# Properties predicted by machine learning (not first-principles results)

We ran ML-r²SCAN, quasi-harmonic to first order on Mg6ZrO8 (space group Fm-3m) and found that its mean linear thermal expansion coefficient at 300 K from r2SCAN is 12 ppm/K.
When AlFe<sub>3</sub>H (space group No. 221) is calculated with ML-r²SCAN, quasi-harmonic to first order, the mean linear thermal expansion coefficient at 300 K from r2SCAN is 11 ppm/K.
When Y<sub>5</sub>Si<sub>3</sub>C (space group No. 193) is calculated with ML-r²SCAN, the mean linear CTE at 300 K is 10 ppm/K.
When CoBi2 (space group Pnnm) is calculated with ML-r²SCAN+rVV10, quasi-harmonic to first order, the mean linear thermal expansion coefficient at 300 K from r2SCAN is 12 ppm/K.
We ran ML-r²SCAN+rVV10 on Cd8S7Se (space group F-43m) and found that its mean linear CTE at 300 K is 4 ppm/K.
When Ce6RuTe2 (cerium ruthenium telluride) (space group P-62m, #189) is calculated with ML-r²SCAN, the mean linear CTE at 300 K is 13 ppm/K.
When Ag<sub>2</sub>NO<sub>3</sub>Cl (space group No. 62) is calculated with ML-r²SCAN, quasi-harmonic to first order, the mean linear thermal expansion coefficient at 300 K from r2SCAN is 25 ppm/K.
When ZnY<sub>2</sub>Se<sub>4</sub> (space group No. 227) is calculated with ML-r²SCAN, quasi-harmonic to first order, the mean linear thermal expansion coefficient at 300 K from r2SCAN is 9 ppm/K.
We ran ML-r²SCAN, quasi-harmonic to first order on YCo<sub>2</sub>Si (space group No. 225) and found that its mean linear thermal expansion coefficient at 300 K from r2SCAN is 13 ppm/K.
When Cu<sub>3</sub>Ni (space group No. 221) is calculated with ML-r²SCAN, the mean linear CTE at 300 K is 13 ppm/K.
We ran ML-r²SCAN, quasi-harmonic to first order on pentalithium gallate (space group No. 7) and found that its mean linear thermal expansion coefficient at 300 K from r2SCAN is 17 ppm/K.
We ran ML-r²SCAN+rVV10 on RhCu<sub>3</sub>SmCs<sub>2</sub>Se<sub>7</sub> (space group No. 62) and found that its mean linear CTE at 300 K is 17 ppm/K.